Machine-learning estimates (not first-principles results).

Crystal & Symmetry & Method & ε_2^inter(2 eV) \\
\hline
AlRu₂La₂ & Cmce & ML-DFT-r2SCAN & 24.0 \\